# Machine-learning estimates for possibly hypothetical materials (not first-principles results)

Crystal	Symmetry	Case	Method	Median free path (heat carriers) [nm]
Cs2CuBaCl6	#129	at 300 K	ML-r2SCAN+U+rVV10	6.6
Al8As7N	#216	at 300 K	ML-r2SCAN meta-GGA	237
As2S3	#167	at 300 K	ML-r2SCAN meta-GGA	11.4
BaYAgTe2Se	#63	at 300 K	ML-r2SCAN+rVV10	28.7
Sr3MnSn2O9	#164	at 300 K	ML-r2SCAN+U	8.9
Cs2Mo2O7	#64	at 300 K	ML-r2SCAN meta-GGA	3.6
Rb4Li2O3	#90	at 300 K	ML-r2SCAN meta-GGA	5.0
Au2S3O	P-1	at 300 K	ML-r2SCAN+rVV10	16.7
SrAl2TiO6	P2	at 300 K	ML-r2SCAN+U	32.9
melilite-type La2Be2GeO7	-	at 300 K	ML-r2SCAN meta-GGA	97
Y2ZnFe2Se4O3	#146	at 300 K	ML-r2SCAN+U	21.0
Tl2Fe4MoO12	R-3	at 300 K	ML-r2SCAN meta-GGA	28.8
Li2S	Fm-3m	at 300 K	ML-r2SCAN meta-GGA	17.9
CdGaSbSe	#160	at 300 K	ML-r2SCAN+rVV10	107
Mg12Al18SeS2O36	#18	at 300 K	ML-r2SCAN meta-GGA	119
Zr2TiO6	C2/m	at 300 K	ML-r2SCAN+rVV10	12.4
GaPSe4	#12	at 300 K	ML-r2SCAN+rVV10	17.7
HgIn2S4	#82	at 300 K	ML-r2SCAN meta-GGA	45
Na4AlIn2GaSe6S2	P1	at 300 K	ML-r2SCAN meta-GGA	21.9
InNpO4	P2/c	at 300 K	ML-r2SCAN meta-GGA	37
CdSc2SnSb4	#121	at 300 K	ML-r2SCAN+rVV10	73
Ca2GaFeMo9O30	#8	at 300 K	ML-r2SCAN+U	8.3
LaYTe3	#63	at 300 K	ML-r2SCAN+rVV10	9.1
DyCrO3	Pnma	at 300 K	ML-r2SCAN+U	97